Approximate values: calculated results with some random noise added.

Our approximate DFT (r2SCAN) estimate of the ΔE_seg (GaN bulk → interface) for phosphorus substituted for nitrogen at the interface of In0.25Ga0.75N grown on GaN(0001) (impurity sheet density 2.85×10¹⁴ cm⁻²) is about -0.4 eV.
The valence band offset of TaRuSb with respect to As2Se3 that approximate r2SCAN+rVV10 with HSE06 band edges assigns to TaRuSb(110) [F-43m] on an arsenic triselenide (010) [P21/c] substrate is about 0.67 eV.
The conduction band offset of HgI2 with respect to GeI2 that approximate r2SCAN+rVV10 with HSE06 band edges assigns to monolayer mercuric iodide stacked on monolayer germanium diiodide is -0.11 eV.
Note on the nickel monoaluminide (110)/ML germanium monosulfide junction (remark: the sheet didn't stay whole): unrelaxed separation energy per unit area with approximate r2SCAN+rVV10 is about 1.26 J m-2.
